Rough figures, taken from calculations and perturbed at random.

Question: For the fluorine interstitial defect at the interface formed by Si<sub>0.5</sub>Ge<sub>0.5</sub> on the (111) face of silicon (1.95×10¹⁴ per cm²) (remark: the alloy is an ordered stand-in), what is the energy of segregation to the interface from within Si<sub>0.5</sub>Ge<sub>0.5</sub> in approximate HSE06? Answer: 0.01 eV.
The approximate r²SCAN value of the ΔE<sub>seg</sub> (bulk Si → interface) for O as an interstitial at the interface of Si0.5Ge0.5 on Si(111) (0.65×10¹⁴ per cm²) (remark: the alloy is an ordered stand-in) is about -0.32 eV.
Next is the sodium interstitial defect at the interface formed by Si<sub>0.5</sub>Ge<sub>0.5</sub> on the (001) face of silicon (1.69×10¹⁴ per cm²) (remark: the alloy is an ordered stand-in), where approximate HSE06 puts the ΔE<sub>seg</sub> (bulk Si → interface) at -0.24 eV.
For S in place of Ge or Si at the interface of Ge on Si(001) (1.69×10¹⁴ per cm²), the approximate HSE06 ΔE<sub>seg</sub> (bulk Si → interface) is -0.01 eV.
In the case of GaP on Si(001) with Al incorporated on Si sites at the interface (0.84×10¹⁴ per cm²), the ΔE<sub>seg</sub> (bulk Si → interface) from approximate r²SCAN is -0.96 eV.
Approximate HSE06 predicts the ΔE<sub>seg</sub> (bulk Ge → interface) for interstitial O at the Ge/Si(111) interface (1.95×10¹⁴ per cm²) to be -1.3 eV.
With approximate r²SCAN, the ΔE<sub>seg</sub> (bulk Si → interface) for Cu_i at the Si/Si<sub>0.75</sub>Ge<sub>0.25</sub>(001) heterointerface (1.66×10¹⁴ per cm²) (remark: the alloy is an ordered stand-in) is about 0.0 eV.
The approximate r²SCAN functional places the ΔE<sub>seg</sub> (bulk Si → interface) for Na as an interstitial at the interface of Si0.75Ge0.25 on Si(110) (0.6×10¹⁴ per cm²) (remark: the alloy is an ordered stand-in) at -0.14 eV.
Estimated energy of segregation to the interface from within AlAs for interstitial Cu at the AlAs/GaAs(001) interface (1.56×10¹⁴ per cm²) (approximate r²SCAN): about -0.05 eV.
The approximate r²SCAN prediction for the energy of segregation to the interface from within In<sub>0.25</sub>Ga<sub>0.75</sub>N of bismuth occupying the nitrogen site at the boundary between the In<sub>0.25</sub>Ga<sub>0.75</sub>N layer and the underlying GaN(0001) (0.95×10¹⁴ per cm²) is about 0.09 eV.
For sulfur occupying the arsenic site at the boundary between the Al<sub>0.25</sub>Ga<sub>0.75</sub>As layer and the underlying GaAs(001) (0.78×10¹⁴ per cm²), we find the approximate r²SCAN energy of segregation to the interface from within Al<sub>0.25</sub>Ga<sub>0.75</sub>As to be about -0.05 eV.
The approximate HSE06 value of the energy of segregation to the interface from within Si<sub>0.25</sub>Ge<sub>0.75</sub> for Cl_i at the Ge/Si<sub>0.25</sub>Ge<sub>0.75</sub>(001) heterointerface (1.59×10¹⁴ per cm²) (remark: another sort of site lies lower; the alloy is an ordered stand-in) is about 0.03 eV.
The table lists the approximate r²SCAN energy of segregation to the interface from within GaN for oxygen occupying the nitrogen site at the boundary between the In<sub>0.25</sub>Ga<sub>0.75</sub>N layer and the underlying GaN(0001) (0.95×10¹⁴ per cm²) as about -0.5 eV.
[approximate HSE06] The ΔE<sub>seg</sub> (bulk Si → interface) for Cu_i at the Si/Si<sub>0.75</sub>Ge<sub>0.25</sub>(001) heterointerface (1.66×10¹⁴ per cm²) (remark: the alloy is an ordered stand-in) is about 0.01 eV.
